ML estimates for possibly hypothetical materials

Compound  Space group  Case  Theory  Result
BaSi2O5(100) [Pnma]/Ba2ZnN2(001) [I4/mmm] heterojunction  -  -  ML-r2SCAN+rVV10 with HSE06 band edges  valence band offset ΔEv (positive if lower in Ba2ZnN2) -4.41 eV
bcc magnesium  -  Zr in dilute solid solution  ML-r2SCAN meta-GGA  solution enthalpy referenced to the pure solute element 0.67 eV
Eu4Zn3O10  P21/c  -  ML-r2SCAN+U  heat of formation -2.41 eV atom⁻¹
W2CoNi6  C2/m  -  ML-r2SCAN, quasi-harmonic to first order  αV/3 at room temperature (r2SCAN) 8.8 ppm/°C